Machine-learning estimates, not calculations

According to ML-predicted HSE06, the Ag_Ti-P_Ti complex in anatase TiO2 has a reaction energy gain for Ag_Ti(-3) + P_Ti(+1) → Ag_Ti–P_Ti(-2) of 0.71 eV.
At the ML-predicted HSE06 level, an O interstitial beside Fe replacing an Al atom in α-Al2O3 in R-3c shows a defect-pair binding energy for Fe_Al(0) + O_i(-2) → Fe_Al–O_i(-2) of 0.96 eV.
According to surrogate r2SCAN, the +4 state of C in interstitial configuration in Y3Al5O12 (garnet) has a rate-limiting migration barrier of 1.44 eV.
According to ML-predicted HSE06, a vacancy left by a missing C atom immediately neighbouring the Sn-on-C substitution in 4H-SiC has a defect-pair binding energy for Sn_C(0) + v_C(0) → Sn_C–v_C(0) of 2.41 eV.
According to estimated HSE06, Te occupying one As site next to a single S atom replacing As in zinc-blende AlAs (remark: shallow levels aren't counted) has a ε(+2/0) above the valence band maximum of 1.93 eV.
According to ML-HSE06, a nearest-neighbor pair of zinc substituting for gallium and carbon on the gallium site in zinc-blende GaP has a fixed-charge binding energy for C_Ga(+1) + Zn_Ga(-1) → C_Ga–Zn_Ga(0) of 0.49 eV.
According to estimated HSE06, the Al_Hf-F_i complex in polar orthorhombic HfO2 in Pca21 (remark: shallow levels aren't counted) has a thermodynamic charge transition level (0/-2) from the valence band of 1.79 eV.
At the ML-HSE06 level, Mn substituting for Zn next to Zr substituting for Zn in zincite (ZnO) shows a binding energy for all-neutral constituents of 0.2 eV.
At the ML-predicted r2SCAN level, mobile interstitial C [+4] in GeO2 in P3121 (α-quartz) shows a rate-limiting migration barrier of 1.24 eV.
At the surrogate HSE06 level, tellurium on the germanium site next to a potassium atom at an interstitial site in germanium shows a pair binding energy at total charge +3 of -0.5 eV.
At the surrogate HSE06 level, S on O's site next to Sc on Si's site in α-quartz SiO2 shows a pair binding energy (S_O(+1) + Sc_Si(-1) → S_O–Sc_Si(0)) of 2.05 eV.
According to surrogate HSE06, a nearest-neighbor pair of a Zn atom occupying a B site and Fe on the B site in h-BN has a binding energy (positive if they attract) (between neutral defects) of 0.95 eV.